Estimated by a model fitted to DFT

{"compound": "Si3N4", "space_group": "P63/m", "system": "Zr migration by the interstitial mechanism, β-phase, charge 0", "method": "surrogate r2SCAN", "migration barrier [eV]": 0.56}
{"compound": "carborundum (SiC)", "space_group": "No. 186", "system": "migration of the Hf_C–V_C pair, 4H, charge state 0", "method": "estimated HSE06", "migration barrier [eV]": 4.6}
{"compound": "boron monoarsenide (BAs)", "space_group": "No. 216", "system": "Si interstitial migration, zinc-blende, charge state +2", "method": "surrogate r2SCAN", "migration barrier [eV]": 1.58}
{"compound": "germanium(IV) oxide (GeO₂)", "space_group": "No. 136", "system": "Pt interstitial migration, rutile, charge state +1", "method": "ML-estimated r2SCAN", "migration barrier [eV]": 0.67}
{"compound": "ZnTe", "space_group": "F-43m", "system": "Zr migration by the interstitial mechanism, zinc-blende, charge 0", "method": "surrogate HSE06", "migration barrier [eV]": 1.41}
{"compound": "cadmium(II) telluride (CdTe)", "system": "Cr interstitial migration, charge state +3", "method": "surrogate r2SCAN", "migration barrier [eV]": 0.92}
{"compound": "hafnium(IV) oxide (HfO₂)", "space_group": "No. 14", "system": "migration of the N_O–V_O pair, monoclinic, charge state -1", "method": "ML-estimated r2SCAN", "migration barrier [eV]": 3.2}
{"compound": "zinc monoselenide (ZnSe)", "system": "Pt interstitial migration, charge state +1", "method": "ML-estimated r2SCAN", "migration barrier [eV]": 0.38}
{"compound": "elemental silicon (Si)", "system": "migration of the Se_Si–V_Si pair, charge state +2", "method": "ML-r2SCAN", "migration barrier [eV]": 1.91}
{"compound": "MoS2", "space_group": "P63/mmc", "system": "Cl migration by the interstitial mechanism, bulk 2H, charge -1", "method": "ML-predicted HSE06", "migration barrier [eV]": 1.02}
{"compound": "ordered In₀.₅Ga₀.₅As", "space_group": "No. 115", "system": "Ti interstitial migration, ordered zinc-blende, charge state +1", "method": "ML-HSE06", "migration barrier [eV]": 0.98}
{"compound": "scandium sesquioxide (Sc₂O₃)", "space_group": "No. 206", "system": "migration of the Br_O–V_O pair, bixbyite, charge state +3", "method": "estimated HSE06", "migration barrier [eV]": 1.96}
{"compound": "yttrium(III) fluoride (YF₃)", "space_group": "No. 62", "system": "Co interstitial migration, orthorhombic, charge state +1", "method": "estimated HSE06", "migration barrier [eV]": 1.36}
{"compound": "BeO", "space_group": "P63mc", "system": "Ti migration by the vacancy mechanism, wurtzite, on Be's site, paired with a vacancy of Be, charge -2", "method": "ML-r2SCAN", "migration barrier [eV]": 2.17}
{"compound": "titanium(IV) oxide (TiO₂)", "space_group": "No. 141", "system": "migration of the F_O–V_O pair, anatase, charge state +3", "method": "estimated r2SCAN", "migration barrier [eV]": 1.26}
{"compound": "indium monophosphide (InP)", "system": "Au interstitial migration, charge state +1", "method": "estimated r2SCAN", "migration barrier [eV]": 0.67}
{"compound": "tin(II) oxide (SnO)", "space_group": "No. 129", "system": "W interstitial migration, tetragonal, charge state +3", "method": "estimated r2SCAN", "migration barrier [eV]": 1.28}
{"compound": "calcium difluoride (CaF₂)", "space_group": "No. 225", "system": "Sb interstitial migration, fluorite-type, charge state +1", "method": "ML-predicted r2SCAN", "migration barrier [eV]": 1.21}
{"compound": "zirconium(IV) oxide (ZrO₂)", "space_group": "No. 137", "system": "migration of the Nb_Zr–V_Zr pair, tetragonal, charge state -3", "method": "estimated r2SCAN", "migration barrier [eV]": 3.25}
{"compound": "cobalt metal (Co)", "space_group": "No. 194", "system": "migration of the Te_Co–V_Co pair, hcp", "method": "ML-predicted r2SCAN", "migration barrier [eV]": 0.97}
{"compound": "yttrium sesquioxide (Y₂O₃)", "space_group": "No. 206", "system": "migration of the S_O–V_O pair, bixbyite, charge state +2", "method": "ML-predicted HSE06", "migration barrier [eV]": 1.87}
{"compound": "aluminium arsenide (AlAs)", "system": "Zr interstitial migration, charge state 0", "method": "ML-HSE06", "migration barrier [eV]": 1.94}
{"compound": "SnO2", "space_group": "P42/mnm", "system": "Cr migration by the interstitial mechanism, rutile, charge +4", "method": "ML-estimated r2SCAN", "migration barrier [eV]": 1.28}
{"compound": "gallium(III) antimonide (GaSb)", "system": "W interstitial migration, charge state 0", "method": "ML-estimated HSE06", "migration barrier [eV]": 1.12}
{"compound": "disilicon dinitride oxide (Si₂N₂O)", "space_group": "No. 36", "system": "Al interstitial migration, orthorhombic, charge state -1", "method": "surrogate r2SCAN", "migration barrier [eV]": 1.71}
{"compound": "columbium (Nb)", "system": "migration of the Mg_Nb–V_Nb pair", "method": "ML-predicted r2SCAN", "migration barrier [eV]": 0.87}
{"compound": "lanthanum sesquioxide (La₂O₃)", "space_group": "No. 164", "system": "Nb interstitial migration, hexagonal, charge state 0", "method": "ML-r2SCAN", "migration barrier [eV]": 1.46}
{"compound": "aluminum(III) oxide (Al₂O₃)", "space_group": "No. 12", "system": "Ag interstitial migration, θ-phase, charge state +2", "method": "ML-predicted r2SCAN", "migration barrier [eV]": 0.5}
{"compound": "BN", "space_group": "F-43m", "system": "Cl migration by the vacancy mechanism, zinc-blende, on N's site, paired with a vacancy of N, charge +1", "method": "surrogate HSE06", "migration barrier [eV]": 7.57}
{"compound": "gallium mononitride (GaN)", "system": "Ta interstitial migration, charge state +4", "method": "ML-estimated r2SCAN", "migration barrier [eV]": 1.53}
{"compound": "zirconium(IV) silicate (ZrSiO₄)", "space_group": "No. 141", "system": "Sb interstitial migration, zircon-type, charge state -1", "method": "ML-estimated HSE06", "migration barrier [eV]": 0.53}
{"compound": "yttrium oxide fluoride (YOF)", "space_group": "No. 166", "system": "migration of the Fe_Y–V_Y pair, rhombohedral, charge state -3", "method": "ML-HSE06", "migration barrier [eV]": 2.73}